Machine-learning estimates, not calculations

At the estimated HSE06 level, a single Cu interstitial next to N at a site normally held by O in tetragonal rutile SnO2 shows a pair binding energy at total charge +2 of 0.41 eV. At the ML-estimated HSE06 level, Ga substituting for Si with a single Ag atom replacing Si as its nearest neighbour in c-Si shows a binding energy (positive if they attract) (between neutral defects) of 1.33 eV.